# Predictions of a model fitted to DFT for possibly hypothetical materials

ML-HSEsol, of the electrons alone, at long wavelengths run on SnCdZn2Te4 [I-42m, #121] finished: birefringence Δn = 0.06
ML-r2SCAN+rVV10 and PBEsol+U run on K2Hg2CdS4 [Pbcn, #60] finished: birefringence Δn = 0.30
ML-HSE06 run on InRuO3 [Pnma] finished: birefringence Δn = 0.10
ML-HSE06 run on Ba3H2As4O14 [C2/c, #15] finished: birefringence Δn = 0.03
ML-HSEsol, of the electrons alone, at long wavelengths run on Tm4Os3Se3S9 [Cm] finished: birefringence Δn = 0.47
ML-r2SCAN, of the electrons alone, at long wavelengths run on Rh2CdGeSe2S2 [C2, #5] finished: birefringence Δn = 0.32
ML-HSE06 run on Ag3VS4 [Pmn21, #31] finished: birefringence Δn = 0.10
ML-r2SCANh, of the electrons alone, at long wavelengths run on ZnMg(SiN2)2 [I-42d] finished: birefringence Δn = 0.02
ML-r2SCAN run on KRbGa2H8 [P312] finished: birefringence Δn = 0.01
ML-r2SCAN run on KNa3Pt2O6 [C2/m, #12] finished: birefringence Δn = 0.54
ML-r2SCAN+U and HSE06 run on Mg3TaNbCoO9 [P-3m1, #164] finished: birefringence Δn = 0.06
ML-r2SCAN run on NdReO4 [C2/c, #15] finished: birefringence Δn = 0.23